formula	symmetry	method	remark	result
Li1 S2 Ta1	No. 194	ML-DFT-r2SCAN	-	electronic contribution to the dielectric constant 11.0
interface between Sb(0001) and HfC(110)	-	ML-r2SCAN+rVV10	this method failed a lab check	work of separation 2.11 J m-2